formula  symmetry  system  method  remark  result
CoSi2/GaN(0001)  -  -  ML-DFT-r2SCAN  -  interfacial energy γ 1.4 J m⁻²
ScTaC(001) surface  Pmmn, orthorhombic  -  ML-DFT-r2SCAN  -  E_ads(F) from r2SCAN -3.2 eV
amorphous Si61Al24Y15 oxynitride with 25% N  -  -  ML-r2SCAN with HSE06's shift  a learned potential made the glass; this method failed a lab check  estimated band gap energy by the Tauc method 5.3 eV
amorphous Co89Al11 oxide  -  -  ML-DFT-r2SCAN  a learned potential made the glass  εs 13
Cu(NH3)SnO3  Pna2_1, orthorhombic  antisite nitrogen on the oxygen sublattice (N(O))  ML-r2SCAN+rVV10 with HSE06 band edges  further charges may be stable  acceptor ionization energy (0/-1) 1.8 eV
(Al2O3)0.242(TiO2)0.422(HfO2)0.236(ZrO2)0.099 glass  -  -  ML-DFT-r2SCAN  a learned potential made the glass  εs 18
Mo3Ga on amorphous Al2O3  -  -  ML-DFT-r2SCAN  a learned potential made the glass  work per unit area to separate the interface without relaxation 1.2 J m⁻²
double perovskite Sr2YSbO6  -  carbon substituting for antimony (C(Sb)), in the growth that favours it most  ML-r2SCAN with HSE06 band edges  further charges may be stable  E_form (EF at midgap) 2.9 eV
amorphous Al84Ti9Ba7 oxide  -  -  ML-DFT-r2SCAN  a learned potential made the glass  εs 10
YCuOS  P4/nmm  Y on Cu's site  ML-DFT-HSE06  further charges may be stable  acceptor ionization energy (0/-1) 2.3 eV
ZnHf(BO3)2  R-3, rhombohedral  neutral missing oxygen atom (V(O)), O-rich  ML-DFT-r2SCAN  -  formation energy E_f 6.5 eV
MoTe2(001) (P2_1/m) grown on LiTl(110) (Pm-3m)  -  -  ML-r2SCAN+rVV10  this method failed a lab check  work per unit area to separate the interface into two free surfaces 0.7 J m⁻²
NbIr/Si(100), with interfacial Sb  -  -  ML-r2SCAN with HSE06 band edges  this method failed a lab check  electron injection barrier 0.4 eV
amorphous Hf53Si42Al5 oxynitride with 74% N  -  -  ML-r2SCAN+rVV10  a learned potential made the glass  E 176 GPa
CaBiIO6  P-31c  -  ML-DFT-r2SCAN  -  estimated energy band gap 2.8 eV
Si1−xGex (x = 0.40625)/Si1−xGex (x = 0.84375), pseudomorphic on Ge(001)  -  -  ML-HSE06 + SOC  this method failed a lab check  band offset CBM(Si0.15625Ge0.84375) − CBM(Si0.59375Ge0.40625) 0.4 eV
1L-antimonene on a Ru(0001) electrode  -  -  ML-r2SCAN+rVV10  -  energy per unit area to separate the interface into unrelaxed slabs 1.9 J m⁻²
amorphous Ge29Ta26Ga10Se35  -  -  ML-r2SCAN+D3  a learned potential made the glass  formation energy E_f -0.7 eV atom⁻¹
In0.125Al0.4375Ga0.4375N/CdxZn1−xO (x = 0.25), pseudomorphic on In0.25Al0.75N(10−10)  -  -  ML-HSE06 + SOC  this method failed a lab check  band offset CBM(Cd0.25Zn0.75O) − CBM(In0.125Al0.4375Ga0.4375N) -0.9 eV
Mn2Pt5Ga  Pbam  (110) surface  ML-DFT-r2SCAN  -  E_vac − EF 4.7 eV
SrPtSi3  I4mm, tetragonal  -  ML-DFT-r2SCAN  -  incompressibility 106 GPa
Li7Zn5  C2/m, monoclinic  -  ML-DFT-r2SCAN  -  heat of formation -0.1 eV atom⁻¹
BaSiAsP  Cc, monoclinic  missing phosphorus atom (V(P))  ML-DD-RSH-CAM  further charges may be stable  acceptor ionization energy (0/-1) 1.1 eV
Ni3(AsO4)2  P21/c  Ni migration by the vacancy mechanism, charge: 2, path: the easiest  ML-r2SCAN+U on a learned potential's paths  -  migration barrier Em 1.5 eV